# Output of a DFT surrogate for known or invented materials (not first-principles results)

Compound, Space group, Theory, Unscreened Drude plasma frequency ħω_p [eV]
Ti2SiZn, P4/mmm, ML-r2SCAN, 4.24
Ge3Ni4Sn2, C2/m, ML-r2SCAN, 4.68